ML-r2SCAN+rVV10 predicts that a film of Na (100) (Im-3m) on GeSe (100) (Pnma) (remark: this method failed a lab check) has a work of separation of 0.7 J m⁻². ML-r2SCAN+rVV10 gives P42/m La2Pd2O5(110) on P-3m1 Ag2BaS2(0001) (remark: this method failed a lab check) a work of separation of 1.2 J m⁻². ML-r2SCAN+rVV10 predicts that a film of TaO2 (110) (P4_2/mnm) on Re (0001) (P6_3/mmc), lattice match 2 (remark: this method failed a lab check) has a work of separation of 2.4 J m⁻². ML-r2SCAN+rVV10 predicts that Im-3m Li(100) on Fm-3m CdF2(111) (remark: this method failed a lab check) has a work of separation of 2.0 J m⁻². ML-r2SCAN+rVV10 gives a film of Pt (111) (Fm-3m) on AuSn (0001) (P6_3/mmc) (remark: this method failed a lab check) a work of separation of 2.9 J m⁻². ML-r2SCAN+rVV10 predicts that a film of CuGaSe2 (110) (I-42d) on Bi2Se3 (0001) (R-3m) (remark: this method failed a lab check) has a work of separation of 0.2 J m⁻². ML-r2SCAN+rVV10 predicts that a film of Cr3C2 (001) (Pnma) on Pt2Ge (11-21) (P-62m) (remark: this method failed a lab check) has a work of separation of 4.1 J m⁻². ML-r2SCAN+rVV10 gives a film of CrO2 (100) (P4_2/mnm) on AgInTe2 (110) (I-42d) (remark: this method failed a lab check) a work of separation of 0.7 J m⁻². ML-r2SCAN+rVV10 predicts that a film of Sr2Ge (001) (Pnma) on MgO (100) (Fm-3m) (remark: this method failed a lab check) has a work of separation of 0.5 J m⁻². ML-r2SCAN+rVV10 predicts that Fm-3m BaF2(110) on Fd-3m Ge(110) (remark: this method failed a lab check) has a work of separation of 0.5 J m⁻². ML-r2SCAN+rVV10 gives a film of CsAgO (101) (I4/m) on GaS (0001) (P6_3/mmc) (remark: this method failed a lab check) a work of separation of 0.2 J m⁻². ML-r2SCAN+rVV10 predicts that a film of BaAu2P4 (001) (Fddd) on BeS (110) (F-43m) (remark: this method failed a lab check) has a work of separation of 0.4 J m⁻². ML-r2SCAN+rVV10 gives a film of SrNb2O6 (010) (P2_1/c) on Ta3N5 (001) (Cmcm) (remark: this method failed a lab check) a work of separation of 1.6 J m⁻². ML-r2SCAN+rVV10 predicts that a film of W2B (001) (I4/mcm) on Sb2Te (0001) (P-3m1) (remark: this method failed a lab check) has a work of separation of 2.3 J m⁻². ML-r2SCAN+rVV10 gives Pnnm PtGe2(110) on R-3m Sr3P2O8(0001) (remark: this method failed a lab check) a work of separation of 0.5 J m⁻². ML-r2SCAN+rVV10 predicts that a film of W (110) (Pm-3n) on InAs (111)A (F-43m) (remark: this method failed a lab check) has a work of separation of 3.2 J m⁻². ML-r2SCAN+rVV10 gives a film of NbSe2 (0001) (P6_3/mmc) on ZrO2 (11-1) (P2_1/c) (remark: this method failed a lab check) a work of separation of 0.4 J m⁻². ML-r2SCAN+rVV10 gives P63/mmc Pt2B(10-10) on I-4 ZnIn2Te4(100) (remark: this method failed a lab check) a work of separation of 1.3 J m⁻². ML-r2SCAN+rVV10 gives a film of HfZrO4 (001) (P-1) [baddeleyite (001)] on K2PdCl6 (110) (Fm-3m) (remark: this method failed a lab check) a work of separation of 0.5 J m⁻². ML-r2SCAN+rVV10 predicts that a film of CaSnF6 (01-12) (R-3) on Cr3C (010) (Pnma) (remark: this method failed a lab check) has a work of separation of 2.7 J m⁻². ML-r2SCAN+rVV10 gives a film of IrO2 (110) (P4_2/mnm) on Ga4GeO8 (20-1) (C2/m) (remark: this method failed a lab check) a work of separation of 1.0 J m⁻². ML-r2SCAN+rVV10 gives a film of Ni (100) (Fm-3m) on TiN (100) (Fm-3m), lattice match 2 (remark: this method failed a lab check) a work of separation of 2.7 J m⁻². ML-r2SCAN+rVV10 gives Fm-3m LaS(100) on Pnma CaH2(100) (remark: this method failed a lab check) a work of separation of 0.7 J m⁻². ML-r2SCAN+rVV10 predicts that a film of AgAlSe2 (101) (I-42d) on CuBS2 (101) (I-42d) (remark: this method failed a lab check) has a work of separation of 0.8 J m⁻².